Estimated by a model fitted to DFT

## ScTe(10-13) deposited on ZnV2O6(201)
ML-estimated r²SCAN+rVV10 results
remark: this method failed a lab check: work of separation
work of separation: 2.8 J m-2

## Ba2NF(0001) deposited on TlInS2(0001)
ML-estimated r²SCAN+rVV10 results
work of separation: 0.4 J m-2

## PdCoO2(01-15) deposited on Ba2ZrS4(001)
ML-estimated r²SCAN+rVV10 results
remark: this method failed a lab check: work of separation
work of separation: 1.4 J m-2

## I4/mmm WSi2(101) on Pm-3m ThRh3(100)
ML-estimated r²SCAN+rVV10 results
work of separation: 5.1 J m-2

## CdTe(111)B deposited on PbO(100)
ML-estimated r²SCAN+rVV10 results
work of separation: 0.3 J m-2

## LaPb3(100) deposited on Ta3Al2C(100)
ML-estimated r²SCAN+rVV10 results
work of separation: 2.6 J m-2

## Fm-3m Ag(100) on P-3m1 Sc2C(01-11)
ML-estimated r²SCAN+rVV10 results
work of separation: 1.9 J m-2

## CoGa3(111) deposited on Ti2AlN(0001)
ML-estimated r²SCAN+rVV10 results
work of separation: 4 J m-2